Surrogate-model predictions

## R-3m Ca2PI(10-14) on P4/nmm BaHCl(001)
ML-r2SCAN+rVV10 results
work of separation: 0.75 J/m^2

## trinickel silicide (100) [Pm-3m]/CuAl(11-2) [C2/m]
ML-r2SCAN+rVV10 results
work of separation: 4.21 J/m^2

## titanium nickel tin (110) [F-43m]/lead titanate (100) [P4mm]
ML-r2SCAN+rVV10 results
work of separation: 1.83 J/m^2

## platinum ditelluride (0001) [P-3m1]/PaIr3(100) [Pm-3m]
ML-r2SCAN+rVV10 results
work of separation: 2.17 J/m^2

## xenon difluoride (101) [I4/mmm]/NdSF(001) [P4/nmm]
ML-r2SCAN+rVV10 results
work of separation: 0.68 J/m^2

## dinickel silicide (001) [Pnma]/potassium chloride (110) [Fm-3m]
ML-r2SCAN+rVV10 results
remark: this method failed a lab check: work of separation
work of separation: 0.64 J/m^2

## platinum silicide (011) [Pnma]/ThIr5(10-10) [P6/mmm]
ML-r2SCAN+rVV10 results
work of separation: 3.43 J/m^2

## SrPd5(10-10) [P6/mmm]/ditantalum nitride (11-2-1) [P-31m]
ML-r2SCAN+rVV10 results
work of separation: 4.36 J/m^2